Machine-learning estimates for known or invented materials (not calculations):

When AlCuGeSe4 (space group I-4) is calculated with ML-r2SCAN+rVV10, the κL (avg., isotopically pure, 300 K, r2SCAN-BTE) is 6.9 W/m-K.
We ran ML-r2SCAN+D4 on AlSiS (space group Fdd2) and found that its κL (avg., isotopically pure, 300 K, r2SCAN-BTE) is 20.2 W/m-K.
We ran ML-r2SCAN+U on GeCr3O8 (space group P1) (evaluated at temperature T = 300 K) and found that its lattice thermal conductivity κ_pure of isotopically pure material is 20.3 W/m-K.
When MgSi2Se5 (space group I-4m2) (temperature: 300) is calculated with ML-r2SCAN+rVV10, the κL (avg., isotopically pure, 300 K, r2SCAN-BTE) is 4.1 W/m-K.
When SrZnAl2S5 (space group P212121) (at 300 K) is calculated with ML-r2SCAN+rVV10, the lattice thermal conductivity κ_pure of isotopically pure material is 1.40 W/m-K.
When Ga6Ca5S14 (space group Cmc21) is calculated with ML-DFT-r2SCAN, the κL (avg., isotopically pure, 300 K, r2SCAN-BTE) is 1.23 W/m-K.
We ran ML-DFT-r2SCAN on PrAgTe2 (space group P-421m) and found that its κL (avg., isotopically pure, 300 K, r2SCAN-BTE) is 0.94 W/m-K.
We ran ML-DFT-r2SCAN on YGa3Pm4O12 (space group R32) (evaluated at temperature T = 300 K) and found that its lattice thermal conductivity κ_pure of isotopically pure material is 2.31 W/m-K.
We ran ML-DFT-r2SCAN on calcium hexaluminate (space group P63mc) (evaluated at temperature T = 300 K) and found that its lattice thermal conductivity κ_pure of isotopically pure material is 3.6 W/m-K.
When Sn2Cu2CrNd3S11 (space group R-3c) (evaluated at temperature T = 300 K) is calculated with ML-DFT-r2SCAN, the lattice thermal conductivity κ_pure of isotopically pure material is 1.44 W/m-K.
We ran ML-r2SCAN+U on PbNi(SeO4)2 (space group R-3) (at 300 K) and found that its lattice thermal conductivity κ_pure of isotopically pure material is 1.34 W/m-K.
When Al2Be3C3 (space group I-42m) is calculated with ML-DFT-r2SCAN, the κL (avg., isotopically pure, 300 K, r2SCAN-BTE) is 32.1 W/m-K.
We ran ML-r2SCAN+U on La5O8 (space group C2/m) (evaluated at temperature T = 300 K) and found that its lattice thermal conductivity κ_pure of isotopically pure material is 3.6 W/m-K.
When Zn2ThTlAs2S6 (space group I-42m) (temperature: 300) is calculated with ML-DFT-r2SCAN, the κL (avg., isotopically pure, 300 K, r2SCAN-BTE) is 0.50 W/m-K.
When ordered CdTe0.75Se0.25 (space group P-43m) (temperature: 300) is calculated with ML-r2SCAN+rVV10, the κL (avg., isotopically pure, 300 K, r2SCAN-BTE) is 3.7 W/m-K.
When NbFeCa2O6 (space group P21/c) (temperature: 300) is calculated with ML-DFT-r2SCAN, the κL (avg., isotopically pure, 300 K, r2SCAN-BTE) is 4.8 W/m-K.
When SnLu4Si2O12 (space group C2/m) (temperature: 300) is calculated with ML-DFT-r2SCAN, the κL (avg., isotopically pure, 300 K, r2SCAN-BTE) is 9.9 W/m-K.
When RbKNa2O2 (space group P4mm) (at 300 K) is calculated with ML-r2SCAN+rVV10, the lattice thermal conductivity κ_pure of isotopically pure material is 1.92 W/m-K.
We ran ML-DFT-r2SCAN on CdH2 (space group I-42d) (temperature: 300) and found that its κL (avg., isotopically pure, 300 K, r2SCAN-BTE) is 4.1 W/m-K.
When BaMoO4 (space group C2/c) (at 300 K) is calculated with ML-DFT-r2SCAN, the lattice thermal conductivity κ_pure of isotopically pure material is 1.66 W/m-K.
When NiGa2Tl3F11 (space group I-4m2) (evaluated at temperature T = 300 K) is calculated with ML-r2SCAN+U, the lattice thermal conductivity κ_pure of isotopically pure material is 0.66 W/m-K.
We ran ML-DFT-r2SCAN on SrTe2O7 (space group P212121) (evaluated at temperature T = 300 K) and found that its lattice thermal conductivity κ_pure of isotopically pure material is 1.84 W/m-K.
We ran ML-DFT-r2SCAN on PdNa2P2O7 (space group C2/c) (evaluated at temperature T = 300 K) and found that its lattice thermal conductivity κ_pure of isotopically pure material is 2.07 W/m-K.
We ran ML-DFT-r2SCAN on Hg2Te2O7 (space group P-1) (evaluated at temperature T = 300 K) and found that its lattice thermal conductivity κ_pure of isotopically pure material is 1.91 W/m-K.
We ran ML-DFT-r2SCAN on TiAmO3Cl (space group C2/m) (evaluated at temperature T = 300 K) and found that its lattice thermal conductivity κ_pure of isotopically pure material is 3.12 W/m-K.
We ran ML-DFT-r2SCAN on Sc2MgO4 (space group Fd-3m) and found that its κL (avg., isotopically pure, 300 K, r2SCAN-BTE) is 23.4 W/m-K.
When URh2Tl2Se6 (space group C2/m) (evaluated at temperature T = 300 K) is calculated with ML-r2SCAN+rVV10, the lattice thermal conductivity κ_pure of isotopically pure material is 1.22 W/m-K.
We ran ML-DFT-r2SCAN on Na3Dy2CN3O5 (space group P-3m1) (at 300 K) and found that its lattice thermal conductivity κ_pure of isotopically pure material is 2.84 W/m-K.
We ran ML-DFT-r2SCAN on Ca3HgO4 (space group Pmn21) (evaluated at temperature T = 300 K) and found that its lattice thermal conductivity κ_pure of isotopically pure material is 5.6 W/m-K.
When Cs2GeS3 (space group Cc) is calculated with ML-DFT-r2SCAN, the κL (avg., isotopically pure, 300 K, r2SCAN-BTE) is 0.39 W/m-K.
When ZnBeSi2As4 (space group I-4) is calculated with ML-DFT-r2SCAN, the κL (avg., isotopically pure, 300 K, r2SCAN-BTE) is 40 W/m-K.
When Mn2CaAs2 (space group P-3m1) (evaluated at temperature T = 300 K) is calculated with ML-r2SCAN+rVV10, the lattice thermal conductivity κ_pure of isotopically pure material is 7.9 W/m-K.